Surrogate-model predictions

Q: What does ML-r2SCAN+rVV10 give for I4/mcm CuAl$_{2}$(211) covered by P6$_{3}$/mmc AlTi$_{4}$N$_{3}$(0001)?
A: The W$_{sep}$ is 4.06 J/m^2.

Task: estimate the ML-r2SCAN+rVV10 result for I4$_{1}$/amd ThCl$_{4}$(100) covered by Pnma PtSi(101) (remark: this method failed a lab check: work of separation).
Answer: W$_{sep}$ 0.31 J/m^2

Task: estimate the ML-r2SCAN+rVV10 result for I$\bar{4}$2d CdGeAs$_{2}$(110) covered by Im$\bar{3}$m Fe(110) (remark: this method failed a lab check: work of separation).
Answer: W$_{sep}$ 2.46 J/m^2

Task: estimate the ML-r2SCAN+rVV10 result for P2$_{1}$ Te$_{2}$O$_{5}$(001) covered by Pnma YFeO$_{3}$(110).
Answer: W$_{sep}$ 1.32 J/m^2

Q: What does ML-r2SCAN+rVV10 give for Pm-3m HoHg(110) on Pm-3m BaZrO3(110) (remark: this method failed a lab check: work of separation)?
A: The W$_{sep}$ is 1.65 J/m^2.

Q: What does ML-r2SCAN+rVV10 give for I23 Bi$_{12}$GeO$_{20}$(100) covered by Fm$\bar{3}$m KBr(100)?
A: The W$_{sep}$ is 0.44 J/m^2.

Q: What does ML-r2SCAN+rVV10 give for Sr(001)/Ni$_{2}$Si(210) (Co2Si type) (remark: this method has passed no lab check, and failed one on pairs that react)?
A: The W$_{sep}$ is 1.87 J/m^2.

Q: What does ML-r2SCAN+rVV10 give for Cmcm NbB(010) covered by Im$\bar{3}$m Nb(111)?
A: The W$_{sep}$ is 4.64 J/m^2.

Q: What does ML-r2SCAN+rVV10 give for P$\bar{3}$m1 Ag$_{2}$BaS$_{2}$(10$\bar{1}$1) covered by Imm2 Cu$_{2}$GeTe$_{3}$(010) (remark: this method failed a lab check: work of separation)?
A: The W$_{sep}$ is 0.42 J/m^2.

Q: What does ML-r2SCAN+rVV10 give for Fd$\bar{3}$m MgSc$_{2}$S$_{4}$(100) covered by Pm$\bar{3}$n Mo$_{3}$Ge(100) (remark: this method failed a lab check: work of separation)?
A: The W$_{sep}$ is 1.54 J/m^2.

Task: estimate the ML-r2SCAN+rVV10 result for P4132 Nb3Al2C(110) on Pm-3m SrZrO3(110) (remark: this method failed a lab check: work of separation).
Answer: W$_{sep}$ 2.01 J/m^2

Task: estimate the ML-r2SCAN+rVV10 result for Fm$\bar{3}$m NaF(100) covered by Pnnm PtGe$_{2}$(110) (remark: this method failed a lab check: work of separation).
Answer: W$_{sep}$ 0.2 J/m^2

Task: estimate the ML-r2SCAN+rVV10 result for Pm-3m LaMg(100) on P63/mmc Tc(0001).
Answer: W$_{sep}$ 2.95 J/m^2

Q: What does ML-r2SCAN+rVV10 give for I4/mmm Cs2HgO2(001) on I-42m Cu2CdSnTe4(101)?
A: The W$_{sep}$ is 0.28 J/m^2.

Q: What does ML-r2SCAN+rVV10 give for Pm$\bar{3}$m CsBr(110) covered by P$\bar{3}$m1 Ta$_{2}$C(10$\bar{1}$0) (remark: this method failed a lab check: work of separation)?
A: The W$_{sep}$ is 0.77 J/m^2.

Q: What does ML-r2SCAN+rVV10 give for P6/mmm LaGa$_{2}$(0001) covered by Im$\bar{3}$m Cs(111)?
A: The W$_{sep}$ is 1.03 J/m^2.

Q: What does ML-r2SCAN+rVV10 give for F$\bar{4}$3m CuBr(100) covered by Pm$\bar{3}$m BaSnO$_{3}$(110)?
A: The W$_{sep}$ is 0.87 J/m^2.

Q: What does ML-r2SCAN+rVV10 give for R$\bar{3}$m KLaTe$_{2}$(11$\bar{2}$0) covered by I4$_{1}$/amd Sn(110) (remark: this method failed a lab check: work of separation)?
A: The W$_{sep}$ is 0.69 J/m^2.

Q: What does ML-r2SCAN+rVV10 give for I4$_{1}$/amd CaCrO$_{4}$(110) covered by Pnma NiSi(011) (remark: this method failed a lab check: work of separation)?
A: The W$_{sep}$ is 1.7 J/m^2.

Q: What does ML-r2SCAN+rVV10 give for Fm$\bar{3}$m Rh$_{2}$P(111) covered by Fm$\bar{3}$m Al(100)?
A: The W$_{sep}$ is 3.11 J/m^2.

Task: estimate the ML-r2SCAN+rVV10 result for P4/mmm MnIr(112) on F-43m GaN(110) (remark: this method failed a lab check: work of separation).
Answer: W$_{sep}$ 2.53 J/m^2

Task: estimate the ML-r2SCAN+rVV10 result for P2$_{1}$/m HfTe$_{3}$(001) covered by P6$_{3}$/mmc Tm(10$\bar{1}$0).
Answer: W$_{sep}$ 2.14 J/m^2

Task: estimate the ML-r2SCAN+rVV10 result for Pb(111) on In2O3(11−20) (corundum structure) (remark: this method failed a lab check: a work of adhesion's change between two substrates).
Answer: W$_{sep}$ 0.78 J/m^2

Task: estimate the ML-r2SCAN+rVV10 result for Pm$\bar{3}$m Ti$_{3}$AlC(110) covered by P6$_{3}$/mmc Os(0001).
Answer: W$_{sep}$ 5.1 J/m^2

Q: What does ML-r2SCAN+rVV10 give for P6$_{3}$/mmc Cr$_{2}$AlC(0001) covered by P4/nmm HfSiS(001)?
A: The W$_{sep}$ is 2.55 J/m^2.

Task: estimate the ML-r2SCAN+rVV10 result for I4/mmm TaNi2(001) on Pm-3m BaSnO3(100) (remark: this method failed a lab check: work of separation).
Answer: W$_{sep}$ 2.17 J/m^2

Task: estimate the ML-r2SCAN+rVV10 result for Im$\bar{3}$m K(111) covered by I4/mcm Cr$_{5}$B$_{3}$(001).
Answer: W$_{sep}$ 1.49 J/m^2

Q: What does ML-r2SCAN+rVV10 give for P212121 ZnO2H2(001) on I4/mmm Ba2ZrS4(001)?
A: The W$_{sep}$ is 1.29 J/m^2.

Q: What does ML-r2SCAN+rVV10 give for V(110) on Ta3N5(110) (pseudobrookite structure) (remark: this method failed its lab check)?
A: The W$_{sep}$ is 3.8 J/m^2.

Task: estimate the ML-r2SCAN+rVV10 result for Fd$\bar{3}$m YRh$_{2}$(111) covered by P$\bar{3}$m1 Ta$_{2}$C(0001).
Answer: W$_{sep}$ 4.04 J/m^2

Q: What does ML-r2SCAN+rVV10 give for Im-3m Mo(100) on R-3m RbLaO2(0001) (remark: this method failed a lab check: work of separation)?
A: The W$_{sep}$ is 0.33 J/m^2.

Task: estimate the ML-r2SCAN+rVV10 result for Pnma TiB(101) on R-3m SrCN2(01-12) (remark: this method failed a lab check: work of separation).
Answer: W$_{sep}$ 1.52 J/m^2